We used a machine-learned model to estimate what the named method would give for every value below; these are not calculations or measurements. Some random noise has been added.

The table lists the ML-HSE06 defect-defect binding energy for an interstitial F atom next to the Nb interstitial in anatase TiO2 (remark: all defects neutral) as about 3.7 eV.
Question: For Ru(0001) on rock salt-type SrO(110) with 1/4 ML of Mn between them (remark: this method failed a lab check: a work of adhesion's change between two substrates), what is the relaxed work of adhesion in ML-r2SCAN+rVV10? Answer: about 2.93 J/m².
Within ML-r2SCAN, the solute segregation energy (energy with the dopant at its preferred interface site less that with it in the semiconductor) for an interface between Ag (fcc) and Si(110) containing the Ga_Si substitutional defect (remark: an idealized interface) comes to -0.8 eV.
With exchange and correlation described by ML-HSE06, the defect-pair binding energy (all species neutral, positive for attraction) for Te at a site normally held by O adjacent to a single Nb interstitial in HfSiO4 (I41/amd) is 0.93 eV.
ML-HSE06 | a single Li interstitial held at a vacancy whose nearest neighbours include two Zn in Si (Fd-3m) | sequential binding energy (energy with which the preformed neutral cluster holds one further neutral interstitial) | 1.46 eV
The entry for a pair of adjacent defects in zinc-blende ZnSe comprising N occupying one Se site and an interstitial Mo atom (remark: all defects neutral) records the ML-HSE06 pair binding energy as about 3.09 eV.
With the ML-r2SCAN functional, the bulk-to-interface segregation energy for the Zr interstitial at an interface site in the HfN (rock salt)/SiGe(110) stack (remark: an idealized interface) works out to -2.88 eV.
For an extra Nb atom between lattice sites and Cl on the O sublattice on neighbouring sites in ZnO (P63mc), the neutral-state binding energy expected from ML-HSE06 is -1.0 eV.
ML-HSE06 | a single Au interstitial in the first coordination shell of an interstitial Na atom in WS2 (P63/mmc) | neutral-pair binding energy (positive when the pair is more stable than its separate neutral parts) | 1.03 eV
Property: stepwise interstitial binding energy; system: silicon containing the Fe_i defect attached to the vacancy-centred SeV cluster (remark: all defects neutral); ML-HSE06 value: about 3.56 eV.
The ML-r2SCAN prediction for the bulk-to-interface segregation energy of one Te atom in place of a host Si atom at the interface of Si(001) with an overlayer of IrSn (relaxed from COD 1522618) (remark: an idealized interface) is about -1.46 eV.
Applied to the RuAl(110)-on-ζ-Fe2N-type Mo2C(111) interface carrying F at a coverage of 1/4 ML (remark: this method has passed no lab check, and failed one on pairs that react), ML-r2SCAN+rVV10 gives the work of separation after relaxation as 2.1 J/m2.
This section concerns C occupying one P site next to Mo substituting for In in zinc-blende InP, whose complex binding energy (sum of the two neutral formation energies minus that of the neutral pair) in ML-HSE06 is 0.8 eV.
If you need the stepwise interstitial binding energy for the Ti interstitial bound to a vacancy whose nearest neighbours include three Sn in silicon (remark: all defects neutral), ML-HSE06 gives 1.8 eV.
For a single C atom replacing Ge located at the Ge(111)/Ti2Ga3 boundary (remark: an idealized interface), ML-r2SCAN gives the interface segregation energy as -0.8 eV.
In the case of IrO2(100) (rutile structure) coated with TiAl(101), with F at a coverage of 0.10 ML at the boundary (remark: this method has passed no lab check, and failed one on pairs that react), the separation energy per unit area (after relaxation, impurity kept on the side that minimizes the energy) from ML-r2SCAN+rVV10 is 5.3 J/m2.
The ML-r2SCAN+rVV10 value of the relaxed work of separation (cost per unit area of detaching the film, with the impurity on the more favourable face) for the Ba(110)-on-N-ended Ti3AlN(001) (antiperovskite structure) interface carrying H at 1.12 monolayer coverage (remark: this method has passed no lab check, and failed one on pairs that react) is 1.5 J/m2.
